Rough figures, taken from calculations and perturbed at random.

In the case of a N–Al defect pair (N(i)–Al(Ga)) in GaN (gallium nitride), the pairing energy (energy released on pairing) for neutral pair from neutral constituents from approximate HSE06 is -0.07 eV.
If you need the pairing energy (energy released on pairing) for neutral pair from neutral constituents for a C–C defect pair (C(As)–C(As)) in cubic BAs (#216), approximate HSE06 gives 0.3 eV.
Based on approximate HSE06, the pairing energy (energy released on pairing) for neutral pair from neutral constituents for a H–H defect pair (H(i)–H(i)) in ZnTe (zinc telluride) is estimated at 3.32 eV.
Evaluating the pairing energy (energy released on pairing) for neutral pair from neutral constituents for a Li–Ga defect pair (Li(Al)–Ga(Al)) in AlN (aluminum nitride) with approximate HSE06 gives -0.04 eV.
We report the approximate HSE06 pairing energy (energy released on pairing) for neutral pair from neutral constituents for a Zn–P defect pair (Zn(In)–P(In)) in InP (indium phosphide) as about 1.40 eV.
Note on P on Ge's site next to a vacancy of O in alpha-quartz GeO2 (P3121) (remark: P_Ge–v_O(0) is lower with its parts further apart): pairing energy (energy released on pairing) for neutral pair from neutral constituents with approximate HSE06 is about 0.04 eV.
